Formula  Symmetry  Case  Method  Result
tetragonal PtSe(210) surface  P4_2/m, No. 84  -  ML-BEEF-vdW, on RPBE's structures  H adsorption energy (BEEF-vdW) -0.19 eV
orthorhombic Ca6Mn3Cr2Ga9Pt13(100) surface  Pmmm, No. 47  -  ML-RPBE  chlorine adsorption energy calculated with the RPBE functional -1.81 eV
monoclinic Mo5Pt4Ir15(001) surface  C2/m, No. 12  -  ML-RPBE  nitrogen adsorption energy calculated with the RPBE functional 0.35 eV
YRh2As  Pnma  (210) surface  ML-RPBE  hydrogen adsorption energy calculated with the RPBE functional -0.61 eV